Machine-learning estimates for possibly hypothetical materials.

We ran ML-DFT (r2SCAN) on GaKO$_{2}$ (Pna2$_{1}$) and found that its magnitude of the hydrostatic piezoelectric strain constant is 1.70 pC/N.

We ran ML-r2SCAN+U+rVV10 and HSE06 on Ge$_{3}$H$_{3}$NaNiO$_{6}$ (P2$_{1}$3) and found that its magnitude of the hydrostatic piezoelectric strain constant is 0.03 pC/N.

We ran ML-r2SCAN+rVV10 and r2SCAN on Ba$_{5}$In$_{4}$Se$_{7}$Te$_{4}$ (Imm2) and found that its magnitude of the hydrostatic piezoelectric strain constant is 0.91 pC/N.

When CaGa$_{2}$S$_{2}$Te$_{2}$ (C2) is calculated with ML-r2SCAN+rVV10 and r2SCAN, the magnitude of the hydrostatic piezoelectric strain constant is 3.34 pC/N.